Estimated by a model fitted to DFT

| crystal | space group | system | functional | result |
|---|---|---|---|---|
| h-BN | - | complex of aluminum on the boron site and antimony substituting for boron | ML-HSE06 | complex binding energy with E_F at the valence band's top 0.21 eV |
| bixbyite In2O3 | Ia-3 | complex of sulfur at an oxygen site and substitutional tungsten on the indium sublattice | surrogate HSE06 | binding energy (positive if they attract) (S_O(+2) + W_In(+3) → S_O–W_In(+5)) -1.6 eV |
| diamond-cubic Ge | Fd-3m | Cr_i-F_i complex | ML-HSE06 | energy released by the reaction Cr_i(+2) + F_i(-1) → Cr_i–F_i(+1) 0.95 eV |
| θ-Al2O3 | C2/m | complex of a C_O substitution and Zn substituting for Al | ML-estimated HSE06 | energy gain upon C_O(+4) + Zn_Al(+1) → C_O–Zn_Al(+5) 3.02 eV |
| wurtzite AlN | P63mc | substitutional Y on the Al site paired with the As_N substitutional defect at nearest-neighbour distance | ML-estimated HSE06 | reaction energy gain for As_N(+3) + Y_Al(+1) → As_N–Y_Al(+4) 0.96 eV |
| monoclinic HfO2 | P21/c | As on O's site next to Nb on Hf's site | ML-HSE06 | binding energy evaluated at mid-gap 0.94 eV |
| monoclinic ZrO2 | P21/c | Fe replacing a Zr atom beside a B atom occupying a Zr site | estimated HSE06 | energy released by the reaction B_Zr(0) + Fe_Zr(0) → B_Zr–Fe_Zr(0) 0.64 eV |
| wurtzite GaN | P63mc | nearest-neighbor pair of W in place of one Ga atom and substitutional In on the Ga sublattice | surrogate HSE06 | pair binding energy (In_Ga(0) + W_Ga(0) → In_Ga–W_Ga(0)) 0.05 eV |
| 4H-SiC | P63mc | substitutional Al on the Si site in the first coordination shell of an extra Na atom between lattice sites | estimated HSE06 | binding energy (positive if they attract) (Fermi level at mid-gap) 0.63 eV |
| β-Si3N4 | P63/m | Ti atom occupying a Si site beside an Ag_Si substitution | ML-HSE06 | charge-conserving binding energy for Ag_Si(-2) + Ti_Si(0) → Ag_Si–Ti_Si(-2) 0.35 eV |
| rutile GeO2 | P42/mnm | complex of substitutional Ca on the Ge sublattice and Sb at a Ge site | ML-HSE06 | fixed-charge binding energy (q = 0) 0.59 eV |
| zinc-blende GaP | - | S on the P sublattice directly beside Zr on the Ga sublattice | surrogate HSE06 | binding energy associated with S_P(+1) + Zr_Ga(+1) → S_P–Zr_Ga(+2) -0.32 eV |
| bixbyite Sc2O3 | - | interstitial chromium beside tin replacing a scandium atom | ML-estimated HSE06 | complex binding energy, Sn_Sc(+1) + Cr_i(+1) → Sn_Sc–Cr_i(+2) -0.12 eV |
| Si | - | interstitial fluorine adjacent to interstitial vanadium | surrogate hybrid DFT (HSE06) | binding energy Eb (Fermi energy at mid-gap, energy released on pairing) 0.94 eV |
| α-quartz SiO2 | - | nearest-neighbor pair of sulfur in place of one oxygen atom and a Ca_Si substitution | ML-estimated HSE06 | binding energy (positive if they attract) (Ca_Si(-2) + S_O(0) → Ca_Si–S_O(-2)) 0.66 eV |
| rutile SnO2 | P42/mnm | single Te atom replacing O and W occupying one Sn site side by side | surrogate HSE06 | Fermi-level-dependent binding energy at mid-gap 0.42 eV |